Machine-learning estimates, not calculations

| crystal | system | functional | pair binding energy (> 0 is attractive) for V_As⁻ + Co_i⁺ → (V_As–Co_i)⁰ [eV] |
|---|---|---|---|
| GaAs | defect pair of an arsenic monovacancy and cobalt at an interstitial site | ML-predicted HSE | 1.19 |